At the ML-r2SCAN+rVV10 with HSE06 band edges level, P-3m1 MgI2(0001) on I-4 BAsO4(100) shows a valence band step from BAsO₄ to MgI₂ of 4.76 eV.

At the ML-r²SCAN level, a neutral vacant Ba site (Va(Ba)) in Ba₂IrO₄ (I4₁/acd) (Ba-rich) shows a defect formation energy of 5.88 eV.

At the ML model of the study of adsorption in HSE06+D4 (starting from r2SCAN's structures) level, the (10-14) surface of Sc4SbS3 (R-3m) shows a HSE06+D4 adsorption energy of oxygen of -0.97 eV.

At the ML-r²SCAN level, the (11-22) surface of Hf3MoN6 (P6/mmm) shows an electron work function of 4.74 eV.